the interface of InAlSb (In content 25%) with In0.25Al0.3125Ga0.4375Sb, pseudomorphic on GaSb(110) was studied in ML-HSE06+SOC (remark: this method failed a lab check), where its barrier height for holes going from In0.25Al0.75Sb to In0.25Al0.3125Ga0.4375Sb equals -0.18 eV.

Within ML-r²SCAN+rVV10, hexagonal BiAgBa2Se (P63/mmc) is found to have a shear modulus of 23.2 GPa.

The (001) surface of orthorhombic CdTbKTe3 (Cmcm) was studied in ML-r²SCAN+rVV10 (remark: 4f levels left out), where its IP equals 5.05 eV.

The (001) surface of Ac11Te8S8 (P-4) was studied in ML-RPBE, where its E_ads(N) from RPBE equals -0.08 eV.

Within ML-r²SCAN+rVV10, a Fm-3m Al(100)/Ia-3d Y3Al5O12(110) stack (remark: this method failed a lab check) is found to have an interface separation energy of 1.59 J/m^2.

Mn7W2N9 (P21) was studied in ML-r2SCAN, where its average electron effective mass equals 2.13 m0.

bilayer YAgP2Se6 was studied in ML-r²SCAN+rVV10 (remark: this method failed a lab check), where its separation work equals 0.249 J/m^2.

Within ML-r2SCAN, amorphous Al57Zr27Sb16 oxide (remark: a learned potential made the glass) is found to have a zero-frequency dielectric constant of 13.2.

Within ML-HSE06+SOC, Al0.5Ga0.5Sb/In0.4375Al0.5625As0.9375Sb0.0625 on InP(001) (remark: this method failed a lab check) is found to have a barrier height for electrons going from Al0.5Ga0.5Sb to In0.4375Al0.5625As0.9375Sb0.0625 of -0.37 eV.

monoclinic LaAg2YS4 (P2/m) was studied in ML-HSE06, where its estimated band gap equals 2.58 eV.

cubic CuPd6La2 (Fm-3m) was studied in ML-r2SCAN, where its estimated band gap equals 0.00 eV.

monoclinic TiMnSe4 (P2/m) was studied in ML-r2SCAN, where its E_form equals -0.96 eV atom⁻¹.